ML-HSE06 gives LiMgAl9In3P13 (P-3m1) a clamped-ion dielectric permittivity ε(∞) of 7.67.

ML-HSE06 gives Rb2Ni2TeO6 (C2/m) a clamped-ion dielectric permittivity ε(∞) of 3.25.

ML-r2SCAN predicts that C15H9I2N (P-1) has a r2SCAN high-frequency relative permittivity of 3.54.

ML-r2SCAN and r2SCAN+rVV10 predicts that Cs6OCl4 (R-3c) has a clamped-ion dielectric permittivity ε(∞) of 2.66.